Estimated by a model fitted to DFT

Task: estimate the ML-predicted r²SCAN+rVV10 result for Pnma Ni2Si(001) on Im-3m K(100).
Answer: work of separation 1.42 J/m²

Q: What does ML-predicted r²SCAN+rVV10 give for NdSb(100) covered by Mo₂B(211)?
A: The work of separation is 2.2 J/m².

Task: estimate the ML-predicted r²SCAN+rVV10 result for Fm-3m NbN(100) on I4/mmm OsAl2(001) (remark: this method failed a lab check: work of separation).
Answer: work of separation 3.78 J/m²

Task: estimate the ML-predicted r²SCAN+rVV10 result for CdTe(110) covered by CaMg₂N₂(0001).
Answer: work of separation 0.54 J/m²

Task: estimate the ML-predicted r²SCAN+rVV10 result for WN(101̄0) covered by LiTl(110).
Answer: work of separation 1.32 J/m²

Q: What does ML-predicted r²SCAN+rVV10 give for Sb(0001) bonded to MoN(101̄1) (δ-MoN type) (remark: this method has passed no lab check, and failed one on pairs that react)?
A: The work of separation is 1.58 J/m².

Task: estimate the ML-predicted r²SCAN+rVV10 result for P6/mmm YCu5(0001) on R-3m Ba3P2O8(0001) (remark: this method failed a lab check: work of separation).
Answer: work of separation 0.73 J/m²

Q: What does ML-predicted r²SCAN+rVV10 give for Y(0001) bonded to HfGeO₄(112) (scheelite type) (remark: this method failed a lab check: a work of adhesion's change between two substrates)?
A: The work of separation is 3.31 J/m².

Q: What does ML-predicted r²SCAN+rVV10 give for Ti₅Al₂C₃(0001) covered by Pt₂B(0001)?
A: The work of separation is 5.95 J/m².

Task: estimate the ML-predicted r²SCAN+rVV10 result for Pnma Ni2Si(001) on Fm-3m Al(111).
Answer: work of separation 3.29 J/m²

Task: estimate the ML-predicted r²SCAN+rVV10 result for I222 Ag2BaSnSe4(010) on C2/m As2Te3(001).
Answer: work of separation 0.26 J/m²

Q: What does ML-predicted r²SCAN+rVV10 give for P-3m1 HfTe2(0001) on Pm-3m VRh3(110)?
A: The work of separation is 1.63 J/m².

Q: What does ML-predicted r²SCAN+rVV10 give for MgAl₂C₂(0001) covered by Co₂MnGa(100) (remark: this method failed a lab check: work of separation)?
A: The work of separation is 3.1 J/m².

Q: What does ML-predicted r²SCAN+rVV10 give for CoF₂(101) covered by hexagonal MoS₂(0001)?
A: The work of separation is 0.34 J/m².

Q: What does ML-predicted r²SCAN+rVV10 give for Pm-3m CuAu3(100) on I-42d AgGaS2(101) (remark: this method failed a lab check: work of separation)?
A: The work of separation is 1.51 J/m².

Q: What does ML-predicted r²SCAN+rVV10 give for TiSi₂(001) [Cmcm] covered by LaRh(010)?
A: The work of separation is 2.09 J/m².

Q: What does ML-predicted r²SCAN+rVV10 give for PbTe(111) covered by PtTe(0001) (remark: this method failed a lab check: work of separation)?
A: The work of separation is 0.4 J/m².

Task: estimate the ML-predicted r²SCAN+rVV10 result for Ba(110) on Ta-ended TaN(10−12) (tungsten carbide structure) (remark: this method has passed no lab check, and failed one on pairs that react).
Answer: work of separation 1.9 J/m²

Task: estimate the ML-predicted r²SCAN+rVV10 result for YH₂(111) covered by Au(111).
Answer: work of separation 2.08 J/m²

Q: What does ML-predicted r²SCAN+rVV10 give for TiB₂(0001) covered by Ti(0001)?
A: The work of separation is 8.6 J/m².

Task: estimate the ML-predicted r²SCAN+rVV10 result for In(101) bonded to ReB₂(112̄0) (rhenium diboride type) (remark: this method has passed no lab check, and failed one on pairs that react).
Answer: work of separation 2.57 J/m²

Task: estimate the ML-predicted r²SCAN+rVV10 result for Cs₂ZrCl₆(110) covered by V₈N(100) (remark: this method failed a lab check: work of separation).
Answer: work of separation 0.85 J/m²

Q: What does ML-predicted r²SCAN+rVV10 give for TiRu(111) covered by NiS(022̄1)?
A: The work of separation is 3.4 J/m².

Task: estimate the ML-predicted r²SCAN+rVV10 result for Si₂N₂O(110) covered by K₂S(110).
Answer: work of separation 1.51 J/m²

Q: What does ML-predicted r²SCAN+rVV10 give for OsSb₂(010) covered by ZrTe(112̄0) (remark: this method failed a lab check: work of separation)?
A: The work of separation is 1.35 J/m².

Task: estimate the ML-predicted r²SCAN+rVV10 result for LiC(011) covered by Na(100) (remark: this method failed a lab check: work of separation).
Answer: work of separation 0.44 J/m²

Q: What does ML-predicted r²SCAN+rVV10 give for CrSb(0001) covered by TmTl(110)?
A: The work of separation is 1.98 J/m².

Task: estimate the ML-predicted r²SCAN+rVV10 result for Cu₃Sn(100) covered by CuAu(001).
Answer: work of separation 2.86 J/m²

Q: What does ML-predicted r²SCAN+rVV10 give for SrCuAs(112̄0) covered by ZrSi₂(021) (remark: this method failed a lab check: work of separation)?
A: The work of separation is 1.42 J/m².

Q: What does ML-predicted r²SCAN+rVV10 give for Fm-3m KF(100) on Fm-3m Cs2PtCl6(111)?
A: The work of separation is 0.24 J/m².

Task: estimate the ML-predicted r²SCAN+rVV10 result for BaSnO₃(100) covered by tetragonal HfO₂(100).
Answer: work of separation 1.87 J/m²

Q: What does ML-predicted r²SCAN+rVV10 give for Li₂ZrF₆(101̄1) covered by ThIr₅(112̄1) (remark: this method failed a lab check: work of separation)?
A: The work of separation is 0.74 J/m².